A fitted model's guesses for possibly hypothetical materials:

MnSnSO6 (P-31c, #163)
functional: ML-r²SCAN+U
Debye temp. (from avg. phonon frequency): 862 K

ScGeVO6 (P4_2nm, #102)
functional: ML-r²SCAN shifted to the HSE06 gap
direct absorption coefficient at 589 nm: 0.0 per μm

NaGaPdIn2 (Immm, #71)
functional: ML-r2SCAN
α_s (opaque sample): 33.9 %

AuPtO3 (Fd-3m)
functional: ML-r2SCAN
bulk/shear modulus ratio: 3.51